Learned estimates of DFT results for possibly hypothetical materials.

## CoMg3C2 [Pm]
ML-r2SCAN results
density ρ: 3.12 g/cm^3

## F₆O₅Si₄ [Cmmm]
ML-HSE06 results
density ρ: 2.29 g/cm^3

## CLa₄S₃ [Pnnm]
ML-r2SCAN results
density ρ: 5.51 g/cm^3

## H₂LiO₄V [C2/c]
ML-r2SCAN results
density ρ: 2.64 g/cm^3